A fitted model's guesses for materials that may not exist (not simulated directly)

Calculations on H at an interstitial site in ScAl3N4 [Cm, No. 8] with an ML model of the study of a defect (r2SCAN, against HSE06's band edges) (remark: further charges may be stable) yield an energy of formation of the defect with the Fermi energy at the gap centre, in the growth limit that favours it of 1.4 eV.
With ML-r2SCAN+U, we obtain for ZnNi4O5 [Immm] (remark: without LO-TO splitting) a highest-frequency Γ mode without LO–TO splitting of 527 1/cm.
With ML-r2SCAN+rVV10 with HSE06 band edges, we obtain for P63/mmc SrIn2P2(0001) on Pnma CaH2(001) a valence band step from CaH2 to SrIn2P2 of 2.4 eV.
With ML-r2SCAN+U, we obtain for the (0 0 1) Ba2CaMnV2F14 surface [P21/m, No. 11] a surface energy per unit area of 0.5 J/m^2.